SnAs$_{2}$S$_{6}$ (R3, #146) has an ML-estimated work function Φ of 5.49 eV.
Sr0.19La0.81B6 has an ML-estimated work function Φ of 3.37 eV.
Cs8Sn3SeI24 has an ML-estimated work function Φ of 5.42 eV.